Estimated by a model fitted to DFT

crystal & functional & remark & ideal work of separation [J/m2] \\
\hline
GeO$_{2}$ (110) (rutile structure) with a La (001) overlayer & ML-r2SCAN+rVV10 & this method failed a lab check: a work of adhesion's change between two substrates & 2.62 \\
Fm-3m MgO(100) on F-43m YPtSb(100) & ML-r2SCAN+rVV10 & - & 0.68 \\
Li$_{2}$CN$_{2}$ (101)/InAs (110) & ML-r2SCAN+rVV10 & - & 0.38 \\
TiAl$_{3}$ (112)/WC (11$\bar{2}$0) & ML-r2SCAN+rVV10 & - & 4.38 \\
NiMnSb (110)/BaSnO$_{3}$ (110) & ML-r2SCAN+rVV10 & this method failed a lab check: work of separation & 2.28 \\
Fm-3m TiC(100) on Pm-3m LaMg(100) & ML-r2SCAN+rVV10 & - & 2.19 \\
Y$_{2}$BiO$_{2}$ (103)/BaTe$_{3}$ (101) & ML-r2SCAN+rVV10 & this method failed a lab check: work of separation & 0.84 \\
Ti (10$\bar{1}$1)/Ir$_{3}$Si (001) & ML-r2SCAN+rVV10 & - & 6.53 \\